Machine-learning estimates, not calculations

estimated r2SCAN+rVV10 run on Cmcm NbB(010) on R-3m PtCoO2(11-20) finished: W_sep = 4.15 J/m²
estimated r2SCAN+rVV10 run on film of hexagonal AuSn(0001) on hcp Tl(0001) finished: W_sep = 1.62 J/m²
estimated r2SCAN+rVV10 run on film of tetragonal Hf3Ge(110) on C15 YRh2(110) finished: W_sep = 5.07 J/m²
estimated r2SCAN+rVV10 run on film of hexagonal PtSn(10-10) on orthorhombic IrSi(010) finished: W_sep = 2.17 J/m²
estimated r2SCAN+rVV10 run on film of α2-Ti3Al(0001) on cubic LaCd(111) finished: W_sep = 2.56 J/m²
estimated r2SCAN+rVV10 run on film of cubic LaCd(111) on rhombohedral Bi4Se3(0001) finished: W_sep = 2.55 J/m²
estimated r2SCAN+rVV10 run on Mg(0001)/VB(101) (remark: this method has passed no lab check, and failed one on pairs that react) finished: W_sep = 2.43 J/m²
estimated r2SCAN+rVV10 run on Imm2 Cu2SnTe3(010) on P6222 NbSi2(0001) finished: W_sep = 1.56 J/m²
estimated r2SCAN+rVV10 run on Ni(111)/N-terminated Ti3AlN(111) (remark: this method has passed no lab check, and failed one on pairs that react) finished: W_sep = 3.83 J/m²
estimated r2SCAN+rVV10 run on film of cubic ScB12(110) on rhombohedral Ti2O3(01-12) finished: W_sep = 2.63 J/m²
estimated r2SCAN+rVV10 run on film of cubic CoAl(110) on tetragonal TiSb2(110) finished: W_sep = 2.45 J/m²
estimated r2SCAN+rVV10 run on film of orthorhombic Nb5B6(010) on cubic BP(110) (remark: this method failed a lab check: work of separation) finished: W_sep = 3.69 J/m²